Surrogate-model predictions

{"formula": "bixbyite scandium(III) oxide", "sg": "No. 206", "case": "W(i) diffusion, neutral charge state", "xc": "ML-estimated r²SCAN", "migration barrier [eV]": 2.11}
{"formula": "zircon-type hafnium orthosilicate", "sg": "No. 141", "case": "Cl(i) diffusion, 3+ charge state", "xc": "ML-predicted r²SCAN", "migration barrier [eV]": 1.24}
{"formula": "Ir", "sg": "Fm-3m", "case": "Nb migration by the vacancy mechanism, fcc, on Ir's site, paired with a vacancy of Ir", "xc": "ML-r²SCAN", "migration barrier [eV]": 2.47}
{"formula": "monoclinic zirconium oxide", "sg": "No. 14", "case": "B(i) diffusion, 1- charge state", "xc": "ML-r²SCAN", "migration barrier [eV]": 1.72}
{"formula": "3C-silicon carbide", "sg": "No. 216", "case": "diffusion of silicon-site yttrium via silicon vacancies, 2- charge state", "xc": "ML-estimated r²SCAN", "migration barrier [eV]": 4.08}
{"formula": "ZnS", "sg": "F-43m", "case": "Mo migration by the interstitial mechanism, zinc-blende, charge 0", "xc": "ML-r²SCAN", "migration barrier [eV]": 1.04}
{"formula": "tetragonal strontium titanium oxide", "sg": "No. 140", "case": "Zn(i) diffusion, 3+ charge state", "xc": "ML-r²SCAN", "migration barrier [eV]": 1.41}
{"formula": "LiTaO3", "sg": "R3c", "case": "H migration by the interstitial mechanism, rhombohedral, charge -1", "xc": "surrogate r²SCAN", "migration barrier [eV]": 0.72}
{"formula": "ordered zincblende GaInAs2", "sg": "No. 115", "case": "Lu(i) diffusion, 1+ charge state", "xc": "ML-estimated r²SCAN", "migration barrier [eV]": 1.12}
{"formula": "rutile germanium oxide", "sg": "No. 136", "case": "As(i) diffusion, 5+ charge state", "xc": "estimated HSE06", "migration barrier [eV]": 1.29}